Estimates from a network trained on simulations for materials that may not exist.

Crystal  Space group  Method  Constant-volume specific heat (Cv, 298 K) [J/g·K]
Na2ZnV2O7  P-421m  ML-r2SCAN  0.701
Ca2LaTaO6  Pc  ML-r2SCAN  0.404
Cs16Cd8SiGe7Te8O24  Cm  ML-r²SCAN+rVV10  0.277
MgBe3S4  Pm  ML-r2SCAN  0.850